Values estimated by a neural network for real and hypothetical materials (not simulated directly):

ML-r2SCAN+rVV10 predicts that chromium iridium selenide (Cr2IrSe5) (#12) has an estimated Eg of 0.0 eV.

ML-r²SCAN gives the amorphous SiO2/HfO2 interface modified by an oxide layer of 50 at.% Dy and 50 at.% Po on a cation basis (remark: a learned potential made the glass; this method failed a lab check; the HfO2 is largely crystalline) a change in threshold voltage of -0.72 V.

ML-r²SCAN gives a dilute Si solute in body-centered cubic W a solution enthalpy referenced to the pure solute element of 0.5 eV.

ML-r²SCAN gives the (100) surface of MnSiP5 (Cm) an E_vac − E_VBM of 5.2 eV.

ML-r2SCAN+rVV10 predicts that the (20-1) face of ZrGe2Sb2Br18 (#5) (from the bulk band edges) has an E_vac − E_VBM of 6.8 eV.

ML-r²SCAN gives the (001) surface of Li3Ga3P4 (I-42m) a surface formation energy of 0.6 J m⁻².

ML-r²SCAN gives Li3WO4Cl (#129) a static dielectric constant κ of 6.3.

ML-r²SCAN predicts that GaS (R-3m) has an optical dielectric constant calculated with r2SCAN of 5.9.

ML-r2SCAN+rVV10 with HSE06 band edges predicts that a cubic gallium nitride (110)/PuBr3-type dysprosium chloride (001) heterostructure (remark: 4f levels left out) has a hole barrier from GaN into DyCl3 of 1.9 eV.

ML-r²SCAN predicts that lithium yttrium magnesium fluoride (LiYMgF6) (#29) has an elastic shear modulus of 43 GPa.

ML-r2SCAN with HSE06's shift gives non-crystalline La2O3-doped ZrO2 (10.5 mol% La2O3) (remark: a learned potential made the glass; this method failed a lab check) an estimated optical gap E_opt from Tauc extrapolation of 5.2 eV.

ML-r2SCAN+rVV10 predicts that non-crystalline Ge40Se37Sb23 (remark: a learned potential made the glass) has a formation energy per atom of 0.0 eV atom⁻¹.